formula & functional & remark & interfacial work of separation [J/m2] \\
\hline
CuPd (110) bonded to Al-terminated Nb$_2$AlC (0001) & ML-r2SCAN+rVV10 & this method failed a lab check & 4.07 \\
Pd (111) bonded to Mo$_2$C (110) & ML-r2SCAN+rVV10 & this method failed a lab check & 4.23 \\
Sb (0001) bonded to La$_2$SiO$_5$ (100) & ML-r2SCAN+rVV10 & this method failed a lab check & 0.38 \\
Cu (001) bonded to Mo-terminated SrMoO$_3$ (001) & ML-r2SCAN+rVV10 & this method failed a lab check & 1.77 \\
TiN (001) bonded to Ti-terminated Ti$_2$SC (0001) & ML-r2SCAN+rVV10 & this method failed a lab check & 2.91 \\
Cr (110) bonded to β-silicon nitride-structured Si$_3$N$_4$ (10−10) & ML-r2SCAN+rVV10 & this method failed a lab check & 3.30 \\
Al (111) bonded to O-terminated PtCoO$_2$ (0001) & ML-r2SCAN+rVV10 & this method failed a lab check & 3.98 \\
Tl (0001) bonded to SrF$_2$ (111) & ML-r2SCAN+rVV10 & this method failed a lab check & 0.31 \\
CuPd(110) on VSi2(11−21) (C40 structure) & ML-r2SCAN+rVV10 & this method failed a lab check & 3.66 \\
Pd (111) bonded to MgSiN$_2$ (100) & ML-r2SCAN+rVV10 & this method failed a lab check & 2.39 \\
NiAl (110) bonded to CaWO$_4$ (112) & ML-r2SCAN+rVV10 & this method failed a lab check & 0.62 \\
Ag(001) on LaB6(111) (calcium hexaboride structure) & ML-r2SCAN+rVV10 & this method failed a lab check & 1.38 \\
Be(0001) on Ta-ended TaN(10−12) (tungsten carbide structure) & ML-r2SCAN+rVV10 & this method failed a lab check & 3.63 \\
Sr (001) bonded to Hf-terminated HfB$_2$ (0001) & ML-r2SCAN+rVV10 & this method failed a lab check & 1.71 \\
Fe (110) bonded to Ni$_2$B (101) & ML-r2SCAN+rVV10 & this method failed a lab check & 4.68 \\
Ag (111) bonded to B-terminated ZrB$_2$ (0001) & ML-r2SCAN+rVV10 & this method failed a lab check & 2.94 \\
Sc(0001) on PbO(001) (litharge structure) & ML-r2SCAN+rVV10 & this method failed a lab check & 0.98 \\
Hf (0001) bonded to OsO$_2$ (110) & ML-r2SCAN+rVV10 & this method failed a lab check & 5.71 \\
Au (111) bonded to SnO$_2$ (101) & ML-r2SCAN+rVV10 & this method failed a lab check & 1.09 \\
Ag (111) bonded to Y$_2$O$_3$ (110) & ML-r2SCAN+rVV10 & this method failed a lab check & 0.88 \\
Zr (0001) bonded to WB (110) & ML-r2SCAN+rVV10 & this method failed a lab check & 4.40 \\
Sr(111) on MgTiO3(10−14) (ilmenite structure) & ML-r2SCAN+rVV10 & this method failed a lab check & 1.20 \\
Nb(110) on B-ended TiB2(0001) (aluminium diboride structure) & ML-r2SCAN+rVV10 & this method failed a lab check & 6.43 \\
Sb(0001) on MgO(001) (rock salt structure) & ML-r2SCAN+rVV10 & this method failed a lab check & 0.31 \\